Estimated by a model fitted to DFT

low quartz (SiO2), C_i–C_i center
functional: ML-HSE06
remark: shallow levels aren't counted
(−/2−) level's depth below the conduction band minimum: 1.08 eV

ZrHfO4 (Pc), Zn_Zr–Si_Hf center, ordered mixed crystal
functional: ML-predicted HSE06
remark: shallow levels aren't counted
(2+/+) level's depth below the conduction band minimum: 5.15 eV

θ-Al2O3 (C2/m), F_O–As_O center
functional: estimated HSE06
remark: shallow levels aren't counted
(3+/2+) level's depth below the conduction band minimum: 5.83 eV

HfO2 (Pca21), Be on Hf's site next to Ti on Hf's site
functional: estimated HSE06
remark: shallow levels aren't counted
(0/2−) level's depth below the conduction band minimum: 4.62 eV

Si, O_i–Mg_Si center
functional: surrogate HSE06
remark: shallow levels aren't counted
(−/2−) level's depth below the conduction band minimum: 0.01 eV

hexagonal La2O3 (P-3m1), Zn on La's site next to a vacancy of O
functional: surrogate HSE06
remark: shallow levels aren't counted
(0/−) level's depth below the conduction band minimum: 1.14 eV

monoclinic ZrO2, Cu_i–Ca_Zr center
functional: surrogate HSE06
remark: shallow levels aren't counted
(0/−) level's depth below the conduction band minimum: 2.33 eV

4H-SiC, Sb_Si–N_C center
functional: estimated HSE06
remark: shallow levels aren't counted
(+/0) level's depth below the conduction band minimum: 0.96 eV